Read every value below as a machine-learned estimate of what the stated method would give, not as a calculation or measurement. Some random noise has been added.

Our ML-predicted r2SCAN estimate of the relaxed work of adhesion for an overlayer of Cu(001) on HfO2(-111) (baddeleyite structure) with an amount of B equivalent to 0.57 ML at the buried interface (remark: not checked against measurements) is 1.1 J/m².
As for a film of CuZn(110) on N-ended tungsten carbide-type TaN(0001) with an amount of Cl equivalent to 0.38 ML at the interface (remark: not checked against measurements), the separation energy per unit area (after relaxation, impurity kept on the side that minimizes the energy) with ML-predicted r2SCAN comes out at about 0.7 J/m2.
Applied to Cd(0001)/NiGe(111) (MnP structure) with 7.4 atoms/nm² of O between film and substrate (remark: this method has passed no lab check, and failed one on pairs that react), ML-predicted r2SCAN+rVV10 gives the interfacial work of separation as 1.1 J/m².
With the ML-predicted r2SCAN+rVV10 functional, the relaxed film-substrate work of separation for TiN(001) bonded to rock salt-type NaCl(001) with 6.5e14 atoms/cm² of F in between (remark: this method failed a lab check: a work of adhesion's change between two substrates) works out to 0.4 J/m².
Method: ML-predicted r2SCAN+rVV10; property: relaxed work of adhesion; structure: the In(101)/Al-ended AlB2(0001) (aluminium diboride structure) boundary decorated with B impurities at 5.7e14 cm⁻² (remark: this method has passed no lab check, and failed one on pairs that react); value: about 0.93 J/m².
